Surrogate-model predictions

[ML-predicted HSE06] SiC, +2 state of C-site Sn with an adjacent C vacancy, 4H: rate-limiting migration barrier = 6.88 eV